Machine-learning estimates, not calculations

When interstitial Cr next to interstitial Li in wurtzite GaN (P63mc) is calculated with ML-HSE06, the energy gain upon Cr_i(+3) + Li_i(+1) → Cr_i–Li_i(+4) is -1.13 eV. When a complex of In on the Al site and a Cu atom at an interstitial site in sapphire (Al2O3) is calculated with ML-predicted HSE06, the complex binding energy, In_Al(0) + Cu_i(+1) → In_Al–Cu_i(+1) is 0.15 eV. We ran estimated HSE06 on Fe on Al's site next to interstitial H in wurtzite AlN and found that its binding energy when E_F lies at the conduction band's bottom is -0.21 eV. When Li substituting for Zn next to Sc at a Zn site in InGaZnO4 (P2/m) (an ordered alloy) is calculated with ML-predicted HSE06, the binding energy (positive if they attract) (Li_Zn(0) + Sc_Zn(+1) → Li_Zn–Sc_Zn(+1)) is 0.13 eV. We ran estimated HSE06 on a nearest-neighbor pair of Li on the In site and C substituting for O in bixbyite In2O3 and found that its binding energy of the pair in charge state +2 is 4.18 eV. When the first-neighbour pair formed by one N atom in place of a host O atom and one Sc atom in place of a host Hf atom in monoclinic HfO2 is calculated with estimated HSE06, the fixed-charge binding energy (q = -2) is -0.4 eV. When the first-neighbour pair formed by F at an interstitial site and interstitial Cl in silicon is calculated with ML-predicted HSE06, the binding energy (positive if they attract) (Cl_i(+1) + F_i(-1) → Cl_i–F_i(0)) is 1.34 eV. When the first-neighbour pair formed by Co at an interstitial site and substitutional Al on the C site in diamond is calculated with surrogate HSE06, the complex binding energy, Al_C(0) + Co_i(+1) → Al_C–Co_i(+1) is 1.07 eV. We ran ML-HSE06 on a Fe_i interstitial beside a Hf_Zn substitution in wurtzite ZnO and found that its complex binding energy, Hf_Zn(+2) + Fe_i(0) + e⁻ → Hf_Zn–Fe_i(+1) is 0.04 eV. When B on the Sn sublattice immediately neighbouring the Be-on-Sn substitution in α-SnO (P4/nmm) is calculated with ML-predicted HSE06, the binding energy of the neutral pair is 0.39 eV. When S at a site normally held by N with the B-on-Si substitution as its nearest neighbour in sinoite (Si2N2O) is calculated with estimated HSE06, the energy released by the reaction B_Si(-1) + S_N(-1) → B_Si–S_N(-2) is -0.26 eV. When the F_P-V_P pair in cubic InP (F-43m) is calculated with ML-estimated HSE06, the E_B (neutral) is 1.04 eV.